According to an ML model of a dielectric-dependent hybrid + SOC, β-In0.5Ga1.5O3/β-Al0.25In0.25Ga1.5O3 on β-Al0.25In0.5Ga1.25O3(001) (remark: this method failed a lab check) has a VBO (β-In0.5Ga1.5O3 − β-Al0.25In0.25Ga1.5O3) of 0.01 eV.
According to ML-r2SCAN, the (10-17) surface of Hg4Na6Cs in P-6m2 has a surface energy of 0.25 J/m2.